amorphous Ta87Hf9Al4 oxide by ML-r2SCAN+rVV10 (remark: a learned potential made the glass) -> elastic modulus (E) 95 GPa
amorphous Fe70B28W2 by ML-r2SCAN (remark: a learned potential made the glass; the modulus is about 15% above a fully relaxed glass's) -> elastic modulus (E) 199 GPa
amorphous Si40Y37Ni23 oxynitride with 30% N by ML-r2SCAN+rVV10 (remark: a learned potential made the glass) -> elastic modulus (E) 113 GPa
amorphous Zn0.68Zr0.22La0.1O0.89N0.25 by ML-r2SCAN+rVV10 (remark: a learned potential made the glass) -> elastic modulus (E) 99 GPa
amorphous SiO2-CaO (molar ratio 64:36) by ML-r2SCAN+rVV10 (remark: a learned potential made the glass) -> elastic modulus (E) 68 GPa
amorphous As25Zr75 by ML-r2SCAN+rVV10 (remark: a learned potential made the glass) -> elastic modulus (E) 105 GPa
amorphous SnO2-In2O3-SrO (molar ratio 76.3:15.6:8.1) by ML-r2SCAN+rVV10 (remark: a learned potential made the glass) -> elastic modulus (E) 116 GPa
amorphous Ge90Si10 oxide by ML-r2SCAN+rVV10 (remark: a learned potential made the glass) -> elastic modulus (E) 44.9 GPa
amorphous Al54Ge32Se14 by ML-r2SCAN+rVV10 (remark: a learned potential made the glass) -> elastic modulus (E) 81 GPa
amorphous In2O3-SiO2-Al2O3 (molar ratio 54.1:36.1:9.8) by ML-r2SCAN+rVV10 (remark: a learned potential made the glass) -> elastic modulus (E) 100 GPa
amorphous SiO2-ZrO2-CaO (molar ratio 61:23:16) by ML-r2SCAN+rVV10 (remark: a learned potential made the glass) -> elastic modulus (E) 75 GPa
amorphous Hf70Li11Zr9Sb10 oxide by ML-r2SCAN+rVV10 (remark: a learned potential made the glass) -> elastic modulus (E) 136 GPa
amorphous Se42Te34Nb24 by ML-r2SCAN+rVV10 (remark: a learned potential made the glass) -> elastic modulus (E) 26.3 GPa
amorphous Y72Al28 oxynitride with 40% N by ML-r2SCAN+rVV10 (remark: a learned potential made the glass) -> elastic modulus (E) 117 GPa
amorphous C74Si26 (density 2.486 g/cm³) by ML-r2SCAN+rVV10 (remark: a learned potential made the glass) -> elastic modulus (E) 227 GPa
amorphous ZrO2-HfO2-La2O3 (molar ratio 71.2:24.1:4.7) by ML-r2SCAN+rVV10 (remark: a learned potential made the glass) -> elastic modulus (E) 134 GPa
amorphous HfO2-Al2O3-SiO2 (molar ratio 45.5:19.8:34.7) by ML-r2SCAN+rVV10 (remark: a learned potential made the glass) -> elastic modulus (E) 117 GPa
amorphous Sn75Ga12Ge13 oxide by ML-r2SCAN+rVV10 (remark: a learned potential made the glass) -> elastic modulus (E) 121 GPa
amorphous Al41Si36Se23 by ML-r2SCAN+rVV10 (remark: a learned potential made the glass) -> elastic modulus (E) 77 GPa
amorphous Al2O3-HfO2-La2O3-In2O3 (molar ratio 29.7:43.8:14.1:12.5) by ML-r2SCAN+rVV10 (remark: a learned potential made the glass) -> elastic modulus (E) 119 GPa
amorphous Si81Ba19 oxynitride with 6% N by ML-r2SCAN+rVV10 (remark: a learned potential made the glass) -> elastic modulus (E) 63 GPa
amorphous P3Se93Te4 by ML-r2SCAN+rVV10 (remark: a learned potential made the glass) -> elastic modulus (E) 11.9 GPa
amorphous C83H12Si5 at 2.128 g/cm³ by ML-r2SCAN+rVV10 (remark: a learned potential made the glass) -> elastic modulus (E) 210 GPa
amorphous ZnO-SnO2-Ga2O3 (molar ratio 72:20.4:7.5) by ML-r2SCAN+rVV10 (remark: a learned potential made the glass) -> elastic modulus (E) 105 GPa